Estimated by a model fitted to DFT

| formula | space group | system | theory | remark | result |
|---|---|---|---|---|---|
| HfZrO4 | Pc | Cu migration by the interstitial mechanism, ordered ferroelectric, charge +1 | ML-r2SCAN | - | migration barrier 1.19 eV |
| diamond-cubic Ge | - | Li-C pair ($\mathrm{Li_{i}}$–$\mathrm{C_{i}}$) | ML-estimated HSE06 | - | complex binding energy (p-type limit, E$_{F}$ = E$_{v}$, positive if bound) 0.48 eV |
| beta-Si$_{3}$N$_{4}$ | - | H-Zr pair ($\mathrm{H_{i}}$–$\mathrm{Zr_{Si}}$) | surrogate HSE06 | shallow levels aren't counted | (-/+) charge transition level above the VBM 3.01 eV |
| quartz-type GeO$_{2}$ | - | N-La pair ($\mathrm{N_{O}}$–$\mathrm{La_{Ge}}$) | ML-predicted HSE06 | - | complex binding energy (($\mathrm{La_{Ge}}$-$\mathrm{N_{O}}$)′′ from $\mathrm{La_{Ge}}$′ + $\mathrm{N_{O}}$′, positive if bound) -1.13 eV |
| HfSiO4 | I41/amd | Sr on Si's site next to W on Si's site | estimated HSE06 | - | complex binding energy (($\mathrm{Sr_{Si}}$-$\mathrm{W_{Si}}$)′′′ from $\mathrm{Sr_{Si}}$′′ + $\mathrm{W_{Si}}$′, positive if bound) -0.37 eV |
| A-type La$_{2}$O$_{3}$ | - | vanadium in an interstitial position complexed with a Se-on-O substitution | surrogate HSE06 | - | complex binding energy (($\mathrm{Se_{O}}$-$\mathrm{vanadium_{i}}$)$^{×}$ from $\mathrm{Se_{O}}^{×}$ + $\mathrm{vanadium_{i}}^{×}$, positive if bound) 0.5 eV |
| monoclinic HfO2 | P21/c | Na on Hf's site next to interstitial F | estimated HSE06 | - | complex binding energy (($\mathrm{Na_{Hf}}$-$\mathrm{F_{i}}$)′′′′ from $\mathrm{Na_{Hf}}$′′′ + $\mathrm{F_{i}}$′, positive if bound) 0.03 eV |
| rutile SnO$_{2}$ | #136 | N-Si pair ($\mathrm{N_{i}}$–$\mathrm{Si_{O}}$) | ML-estimated HSE06 | shallow levels aren't counted | (+/3+) charge transition level above the VBM 1.97 eV |
| diamond cubic Si | - | Sb-Pd pair ($\mathrm{Sb_{Si}}$–$\mathrm{Pd_{Si}}$) | ML-predicted HSE06 | shallow levels aren't counted | acceptor ionization energy (-/0) 1.01 eV |
| fluorite CaF$_{2}$ | - | Be-In pair ($\mathrm{Be_{i}}$–$\mathrm{In_{Ca}}$) | ML-estimated HSE06 | - | complex binding energy (E$_{F}$ = E$_{v}$ + E$_{g}$/2, positive if bound) -0.73 eV |
| zinc-blende GaP | F-43m | Be on Ga's site next to Ga on P's site | ML-predicted HSE06 | shallow levels aren't counted | (0/+) charge transition level above the VBM 0.12 eV |
| monoclinic ZrO2 | P21/c | La on Zr's site next to interstitial Mn | ML-HSE06 | shallow levels aren't counted | (2-/-) charge transition level above the VBM 4.76 eV |
| sinoite (Si$_{2}$N$_{2}$O) | - | Mg-Be pair ($\mathrm{Mg_{Si}}$–$\mathrm{Be_{Si}}$) | estimated HSE06 | shallow levels aren't counted | (4-/3-) charge transition level above the VBM 3.64 eV |
| C | #227 | Ga-Al pair ($\mathrm{Ga_{C}}$–$\mathrm{Al_{C}}$) | ML-HSE06 | - | complex binding energy (E$_{F}$ = E$_{v}$ + E$_{g}$/2, positive if bound) -0.64 eV |
| wurtzite ZnO | #186 | Te-Li pair ($\mathrm{Te_{O}}$–$\mathrm{Li_{Zn}}$) | ML-estimated HSE06 | - | complex binding energy (($\mathrm{Li_{Zn}}$-$\mathrm{Te_{O}}$)$^{•}$ from $\mathrm{Li_{Zn}}$′ + $\mathrm{Te_{O}}^{••}$, positive if bound) 2.1 eV |
| InGaZnO$_{4}$ | #10 | vacancy-Hf pair ($\mathrm{V_{O}}$–$\mathrm{Hf_{Zn}}$), an ordered alloy | ML-predicted HSE06 | shallow levels aren't counted | (2+/4+) charge transition level above the VBM 2.01 eV |
| wurtzite GaN | P63mc | C on Ga's site next to W on Ga's site | surrogate HSE06 | - | complex binding energy (neutral pair from neutral constituents, positive if bound) 1.04 eV |
| h-BN | P63/mmc | Mg on B's site next to interstitial Ni | estimated HSE06 | shallow levels aren't counted | acceptor ionization energy (-/0) 3.84 eV |
| ZnTe | #216 | diffusion of interstitial S, zinc-blende, q=-2 | surrogate r2SCAN | - | migration barrier 1.02 eV |
| B1 MgO | - | Cl-Mn pair ($\mathrm{Cl_{i}}$–$\mathrm{Mn_{Mg}}$) | ML-predicted HSE06 | shallow levels aren't counted | (2+/3+) charge transition level above the VBM 0.7 eV |
| zinc-blende GaAs | F-43m | C on Ga's site next to Li on Ga's site | estimated HSE06 | - | complex binding energy (E$_{F}$ = E$_{v}$ + E$_{g}$/2, positive if bound) 0.89 eV |
| sphalerite (ZnS) | - | Cd-Al pair ($\mathrm{Cd_{Zn}}$–$\mathrm{Al_{Zn}}$) | ML-estimated HSE06 | - | complex binding energy (neutral pair from neutral constituents, positive if bound) 0.11 eV |
| zinc-blende CdTe | - | N-Li pair ($\mathrm{N_{i}}$–$\mathrm{Li_{i}}$) | ML-predicted HSE06 | - | complex binding energy (($\mathrm{Li_{i}}$-$\mathrm{N_{i}}$)$^{×}$ from $\mathrm{Li_{i}}^{•}$ + $\mathrm{N_{i}}$′, positive if bound) 0.74 eV |
| 2H-AlN | - | Si-P pair ($\mathrm{Si_{Al}}$–$\mathrm{P_{N}}$) | ML-estimated HSE06 | - | complex binding energy (($\mathrm{P_{N}}$-$\mathrm{Si_{Al}}$)$^{••}$ from $\mathrm{P_{N}}^{•}$ + $\mathrm{Si_{Al}}^{•}$, positive if bound) -0.33 eV |